# Surrogate-model predictions for possibly hypothetical materials (not calculations)

Compound; Theory; Remark; Ideal work of separation [J/m2]
Pb(001) on MgAl2O4(001) (spinel structure); ML-r2SCAN+rVV10; this method failed a lab check; 0.37
Ga(010)/SnO₂(110); ML-r2SCAN+rVV10; this method failed a lab check; 1.62
Au(001)/Ti-terminated Ti₃SiC₂(0001); ML-r2SCAN+rVV10; this method failed a lab check; 4.45
Cu₃Au(111)/VN(001); ML-r2SCAN+rVV10; this method failed a lab check; 1.69
Al₃Sc(111)/Pt₂Si(100); ML-r2SCAN+rVV10; this method failed a lab check; 3.24
Bi(0001)/ZnAl₂O₄(001); ML-r2SCAN+rVV10; this method failed a lab check; 0.36
Cu₃Au(111)/Bi₂O₃(010); ML-r2SCAN+rVV10; this method failed a lab check; 0.69
Ti(0001)/KMgF₃(110); ML-r2SCAN+rVV10; this method failed a lab check; 1.14
Cu(001)/Ti-terminated Ti₂AlC(0001); ML-r2SCAN+rVV10; this method failed a lab check; 4.32
Cu(111)/corundum-type Ga₂O₃(0001); ML-r2SCAN+rVV10; this method failed a lab check; 1.25
CoAl(110) on Pb-ended PbTiO3(100) (tetragonal perovskite structure); ML-r2SCAN+rVV10; this method failed a lab check; 0.88
Pt(001) on TiSi(001) (FeB structure); ML-r2SCAN+rVV10; this method failed a lab check; 4.94
Pd(111) on B-ended ReB2(0001) (rhenium diboride structure); ML-r2SCAN+rVV10; this method failed a lab check; 3.32
Zn(0001) on ReB2(11−20) (rhenium diboride structure); ML-r2SCAN+rVV10; this method failed a lab check; 2.87
Zn(0001)/CeO₂(110); ML-r2SCAN+rVV10; this method failed a lab check; 1.20
Sr(111)/Mo-terminated MoC(0001); ML-r2SCAN+rVV10; this method failed a lab check; 1.89
Tl(0001) on BaO-ended BaTiO3(001) (cubic perovskite structure); ML-r2SCAN+rVV10; this method failed a lab check; 0.43
Au(001)/CuAlO₂(011̄2); ML-r2SCAN+rVV10; this method failed a lab check; 0.99
Ca(001)/B-terminated VB₂(0001); ML-r2SCAN+rVV10; this method failed a lab check; 3.09
K(110)/quartz-type GeO₂(0001); ML-r2SCAN+rVV10; this method failed a lab check; 0.82
Nb(110)/MoC(101̄1); ML-r2SCAN+rVV10; this method failed a lab check; 4.45
Ir(001)/ZnTiO₃(0001); ML-r2SCAN+rVV10; this method failed a lab check; 1.34
Pd(111)/V-terminated V₃Si(111); ML-r2SCAN+rVV10; this method failed a lab check; 4.75
Pt(001)/W₂C(101); ML-r2SCAN+rVV10; this method failed a lab check; 4.72
Ta(110)/KBr(110); ML-r2SCAN+rVV10; this method failed a lab check; 0.55
RuAl(110) on Ti-ended Ti3AlC2(0001) (312 MAX structure); ML-r2SCAN+rVV10; this method failed a lab check; 4.98
Ni(111)/Mo₂C(101); ML-r2SCAN+rVV10; this method failed a lab check; 4.09
Co(0001)/baddeleyite-type HfO₂(1̄11); ML-r2SCAN+rVV10; this method failed a lab check; 1.39
Y(0001)/Al-terminated LiAlO₂(101); ML-r2SCAN+rVV10; this method failed a lab check; 2.40
Na(110)/YPO₄(100); ML-r2SCAN+rVV10; this method failed a lab check; 0.54
TiN(001)/NiSi(011); ML-r2SCAN+rVV10; this method failed a lab check; 1.67
Na(110)/anatase-type TiO₂(101); ML-r2SCAN+rVV10; this method failed a lab check; 1.12